Surrogate-model predictions

compound & theory & remark & W$_{sep}$ [J m-2] \\
\hline
Fd-3m LaNi2(100) on Fm-3m LaMg3(100) & surrogate r2SCAN+rVV10 & - & 2.4 \\
Fddd TiGe2(010) on I4/mcm Nb5Ge3(110) & surrogate r2SCAN+rVV10 & - & 3.3 \\
Cr$_3$C(001)/YPt$_3$(100) interface & surrogate r2SCAN+rVV10 & - & 5.2 \\
YP(100)/KBr(100) interface & surrogate r2SCAN+rVV10 & this method failed a lab check: work of separation & 0.3 \\
Fm-3m Yb(111) on Fm-3m PaN(111) & surrogate r2SCAN+rVV10 & - & 1.8 \\
I4/mmm In(110) on P4/mbm KAlF4(001) & surrogate r2SCAN+rVV10 & this method failed a lab check: work of separation & 0.2 \\
Ti$_5$Si$_3$(10$\bar{1}$0)/Nb$_3$Sn(100) interface & surrogate r2SCAN+rVV10 & - & 3.9 \\
CaAgAs(10$\bar{1}$0)/BaF$_2$(111) interface & surrogate r2SCAN+rVV10 & - & 0.8 \\
SrBiO$_3$(011)/TcP$_3$(100) interface & surrogate r2SCAN+rVV10 & - & 1.7 \\
PtS(101)/Lu$_2$Ti$_2$O$_7$(110) interface & surrogate r2SCAN+rVV10 & - & 0.6 \\
HfRu(100)/TiH$_2$(101) interface & surrogate r2SCAN+rVV10 & - & 3.5 \\
PtTe$_2$(0001)/BAs(111)B interface & surrogate r2SCAN+rVV10 & this method failed a lab check: work of separation & 0.4 \\
RuB$_2$(100)/HfRu(111) interface & surrogate r2SCAN+rVV10 & - & 5 \\
F-43m VFeSb(110) on Pm-3m CsAu(110) & surrogate r2SCAN+rVV10 & - & 1.4 \\
BaSe(100)/GaBO$_3$(10$\bar{1}$1) interface & surrogate r2SCAN+rVV10 & - & 1.1 \\
Dy$_2$O$_2$Te(101)/PbTi$_3$O$_7$(001) interface & surrogate r2SCAN+rVV10 & - & 1.9 \\
monoclinic MoO$_2$(010)/LaPt$_2$(111) interface & surrogate r2SCAN+rVV10 & - & 3 \\
R-3m KDyS2(0001) on Fm-3m Mg2Sn(111) & surrogate r2SCAN+rVV10 & - & 0.7 \\
CoSi$_2$(111)/Nd$_2$O$_3$(0001) interface & surrogate r2SCAN+rVV10 & this method failed a lab check: work of separation & 1.8 \\
Ni$_2$In$_3$(10$\bar{1}$0)/MgV$_2$O$_6$(10$\bar{1}$) interface & surrogate r2SCAN+rVV10 & this method failed a lab check: work of separation & 0.9 \\
Pnma Cr3C2(001) on Fd-3m La2Sn2O7(100) & surrogate r2SCAN+rVV10 & this method failed a lab check: work of separation & 2 \\
ferroelectric orthorhombic ZrO$_2$(100)/Ar(100) interface & surrogate r2SCAN+rVV10 & - & 0.2 \\
DyH$_2$(110)/LiAlSi(110) interface & surrogate r2SCAN+rVV10 & this method failed a lab check: work of separation & 1.3 \\
MgB$_2$(10$\bar{1}$0)/Mo$_2$GaC(0001) interface & surrogate r2SCAN+rVV10 & - & 5.3 \\
Im-3m Fe(111) on P4/mmm K2PtCl4(001) & surrogate r2SCAN+rVV10 & this method failed a lab check: work of separation & 0.8 \\
Ba(110)/MgB$_2$(10$\bar{1}$1) (aluminium diboride type) interface & surrogate r2SCAN+rVV10 & this method has passed no lab check, and failed one on pairs that react & 1.6 \\
NdMg$_2$(111)/LaB$_6$(111) interface & surrogate r2SCAN+rVV10 & - & 2.3 \\
Na$_3$As(10$\bar{1}$0)/YOF(0001) interface & surrogate r2SCAN+rVV10 & - & 0.3 \\
SrHg(100)/HfPdSn(100) interface & surrogate r2SCAN+rVV10 & this method failed a lab check: work of separation & 1.9 \\
Nb$_3$B$_2$(110)/MgSe$_2$(110) interface & surrogate r2SCAN+rVV10 & this method failed a lab check: work of separation & 3.5 \\
TiAl(001)/TaB$_2$(10$\bar{1}$2) interface & surrogate r2SCAN+rVV10 & - & 5.6 \\
Ag(100)/SrAg$_5$(0001) interface & surrogate r2SCAN+rVV10 & - & 2.1 \\